Machine-learning estimates, not calculations

crystal  system  theory  remark  -4/-6 charge-state transition energy above the VBM [eV]
monoclinic HfO2  1NN complex of an extra N atom between lattice sites with a single N interstitial  ML-HSE06  shallow levels aren't counted  4.27